Predictions of a model fitted to DFT for materials that may not exist

## Rh$_{3}$Te$_{2}$ on top of AlGaAs$_{2}$(110)
ML-r2SCAN results
interface energy per unit area: 0.35 J m-2

## Sr$_{5}$Si$_{3}$ on top of GaN(0001)
ML-r2SCAN results
interface energy per unit area: 0.96 J m-2

## YZn on top of Si(110), with Bi segregation
ML-r2SCAN results
interface energy per unit area: -0.08 J m-2

## CuTe on top of diamond(110)
ML-r2SCAN results
interface energy per unit area: 4.34 J m-2

## LaRh$_{2}$ on top of SiGe(100)
ML-r2SCAN results
interface energy per unit area: -0.64 J m-2

## WGe2 on ZnO(000-1)
ML-r2SCAN results
interface energy per unit area: 1.35 J m-2

## PtIn$_{2}$ on top of CdS(0001)
ML-r2SCAN results
interface energy per unit area: 0.65 J m-2

## Ti$_{3}$Pt on top of β-Ga$_{2}$O$_{3}$($\bar{2}$01)
ML-r2SCAN results
interface energy per unit area: -3.57 J m-2